ML estimates for possibly hypothetical materials (not first-principles results):

[ML-r²SCAN+U] Ca3Ge3Fe2O12 garnet (remark: without LO-TO splitting): top zone-centre optical mode = 817 cm⁻¹
[ML-DFT-r2SCAN] ZrRuOs [Pnnm, No. 58]: modulus of elasticity in shear = 84 GPa
[ML-r²SCAN+D3] Sb7Ga16Si43Te34 glass (remark: a learned potential made the glass): formation energy E_f = -0.06 eV/atom
[ML-DFT-r2SCAN] Nb2MnSi [Fm-3m, No. 225]: orientation-averaged linear expansion coefficient α(300 K) = 7.5 ×10⁻⁶ K⁻¹
[ML-DFT-r2SCAN] FrV2TaO8 [P-3, No. 147]: hole effective mass mp* = 4.8 m_0
[ML-DFT-r2SCAN] MgGa4Si4AsP6 [P2_1/m, No. 11]: predicted Eg = 0.00 eV
[ML-HSE06+D3] Ca12Sm2MgSi3O22 [P-1, No. 2]: ΔEf = -3.22 eV/atom
[ML-DFT-r2SCAN] LuAl7O12 [P-3m1, No. 164], T = 300 K: κ_lat without phonon-isotope scattering = 8.6 W m-1 K-1